Machine-learning estimates, not calculations

crystal; symmetry; system; functional; result
GaAs; -; I_As bound to a nearest-neighbour As vacancy in charge state +3, zinc-blende; estimated HSE06; migration barrier 2.64 eV
BeO; P63mc; interstitially diffusing S, q = -2, wurtzite; ML-estimated r2SCAN; migration barrier 2.28 eV
Y2O3; Ia-3; Li hopping via vacancies, bixbyite, on Y's site, paired with a vacancy of Y, charge -5; estimated r2SCAN; kinetic barrier to long-range diffusion 1.93 eV
SiC; -; Re_Si–V_Si pair [+1], 3C; surrogate r2SCAN; migration barrier 5.49 eV
CdTe; F-43m; migration of interstitial nitrogen, zinc-blende, charge -1; surrogate HSE06; diffusion barrier 1.02 eV
Ga2O3; C2/m; migration of interstitial Mn, β-phase, charge 0; surrogate HSE06; migration barrier 0.1 eV
In2O3; Ia-3; migration of interstitial Bi, bixbyite, charge +5; ML-predicted r2SCAN; migration barrier 1.95 eV
SnO2; -; Fe_int, q = +1, rutile; ML-HSE06; energy barrier for diffusion (excluding formation) 0.27 eV
BN; -; diffusing Cr interstitials in the +2 charge state, hexagonal; surrogate r2SCAN; activation energy for migration 0.44 eV
ZrO2; -; As(O) diffusing via V(O) carrying total charge +1, monoclinic; ML-r2SCAN; energy barrier for diffusion (excluding formation) 2.52 eV
InGaAs2; P-4m2; Cd interstitial [+2], ordered zinc-blende; ML-predicted r2SCAN; kinetic barrier to long-range diffusion 0.68 eV
garnet Y3Al5O12; -; Mo on interstitial sites, q = +6; ML-r2SCAN; migration barrier 1.88 eV
TiO2; P42/mnm; As migration by the interstitial mechanism, rutile, charge +1; ML-estimated r2SCAN; energy barrier for diffusion (excluding formation) 0.73 eV
AlN; P63mc; Mo migration by the interstitial mechanism, wurtzite, charge +3; ML-predicted r2SCAN; migration enthalpy 2.1 eV
hafnon, HfSiO4; -; +2 state of Se_O + V_O complex; ML-predicted r2SCAN; energy barrier for diffusion (excluding formation) 3.03 eV
rhombohedral LaAlO3; -; interstitially diffusing Fe carrying total charge 0; ML-estimated r2SCAN; migration energy 1.33 eV
ZnTe; F-43m; diffusing Sn interstitials in charge state +4, zinc-blende; surrogate r2SCAN; migration barrier 1.52 eV
LiTaO3; R3c; +2 state of O-site Se with an adjacent O vacancy, rhombohedral; ML-predicted r2SCAN; kinetic barrier to long-range diffusion 2.5 eV
ZnO; P63mc; migration of interstitial Mn, wurtzite, charge +4; ML-estimated r2SCAN; activation energy for migration 1.32 eV
zinc-blende ZnSe; -; Au(i) in the +1 charge state; ML-estimated r2SCAN; hopping barrier for long-range diffusion 0.45 eV
GaP; F-43m; Au migration by the interstitial mechanism, zinc-blende, charge -1; ML-predicted HSE06; long-range migration barrier 0.76 eV
BAs; F-43m; Nb_B bound to a nearest-neighbour B vacancy with charge -1, zinc-blende; estimated r2SCAN; rate-limiting migration barrier 3.75 eV
CaF2; Fm-3m; +3 state of interstitial Ga atoms, fluorite-type; ML-estimated r2SCAN; hopping barrier for long-range diffusion 1.92 eV
Sc2O3; Ia-3; Be(i) with charge +2, bixbyite; ML-estimated r2SCAN; hopping barrier for long-range diffusion 1.79 eV